| compound | symmetry | theory | elastic stiffness constant C12 [GPa] |
|---|---|---|---|
| KNaInBiBr6 | R3, No. 146 | ML-r²SCAN+rVV10 | 10 |